# Neural-network predictions for materials that may not exist (not simulated directly)

When Sr3Cu4Si2 (Cmmm, No. 65) is calculated with ML-r2SCAN, the σ_abs/V for a small spherical nanoparticle in water at λ = 700–1350 nm is 6.58 μm²/μm³.

When La4SiO3 (Cmmm, No. 65) is calculated with ML-r2SCAN, the σ_abs/V for a small spherical nanoparticle in water at λ = 700–1350 nm is 12.8 μm²/μm³.

We ran ML-r2SCAN on CaRu6P4 (P-6m2, No. 187) and found that its σ_abs/V for a small spherical nanoparticle in water at λ = 700–1350 nm is 4.71 μm²/μm³.

We ran ML-r2SCAN on CaPd2PtB (P4/mmm, No. 123) and found that its σ_abs/V for a small spherical nanoparticle in water at λ = 700–1350 nm is 6.89 μm²/μm³.

When Ca4La2Ga3Ni (P21/c, No. 14) is calculated with ML-r2SCAN, the σ_abs/V for a small spherical nanoparticle in water at λ = 700–1350 nm is 5.80 μm²/μm³.

We ran ML-r2SCAN on YPd2Al (P63/mmc, No. 194) and found that its σ_abs/V for a small spherical nanoparticle in water at λ = 700–1350 nm is 4.40 μm²/μm³.

When CaAl2GaGe (P4/nmm, No. 129) is calculated with ML-r2SCAN, the σ_abs/V for a small spherical nanoparticle in water at λ = 700–1350 nm is 5.58 μm²/μm³.

When WCo2Mn4 (Immm, No. 71) is calculated with ML-r2SCAN, the σ_abs/V for a small spherical nanoparticle in water at λ = 700–1350 nm is 3.20 μm²/μm³.

We ran ML-r²SCAN+rVV10 on Mg2Pd4PtBi3 (P-4m2, No. 115) and found that its σ_abs/V for a small spherical nanoparticle in water at λ = 700–1350 nm is 5.54 μm²/μm³.

We ran ML-r2SCAN on Mg4RhPd2 (C2, No. 5) and found that its σ_abs/V for a small spherical nanoparticle in water at λ = 700–1350 nm is 4.84 μm²/μm³.

We ran ML-r2SCAN on Ti2InFe4Ni6 (Immm) and found that its σ_abs/V for a small spherical nanoparticle in water at λ = 700–1350 nm is 4.22 μm²/μm³.

We ran ML-r2SCAN on Ga4Al5 (I4/mmm, No. 139) and found that its σ_abs/V for a small spherical nanoparticle in water at λ = 700–1350 nm is 0.733 μm²/μm³.